Estimates, from a fitted model

# ML-estimated forbidden gap [electronvolts]; ML-estimated static permittivity; ML-estimated polycrystalline shear modulus [gigapascals]
Y1.25Sm0.75Si2O7 is 6.86, 9.5, 59
CeAs2H2O6 is 3.08, 8.1, 22
KO$_{3}$PdY is 1.76, 11.1, 53
Na$_{2}$CdTe$_{2}$ is 2.16, 11.8, 10
Rb$_{0.4}$K$_{0.6}$GdS$_{2}$ is 3.73, 11.4, 27
Ca$_{1.6229}$Sr$_{0.1411}$H$_{2.529}$I is 3.43, 10.8, 23
CuGa$_{0.1}$In$_{0.9}$S$_{2}$ is 1.54, 10.7, 27
Mg$_{5}$C$_{4}$S$_{4}$N$_{6}$ is 4.55, 7.4, 24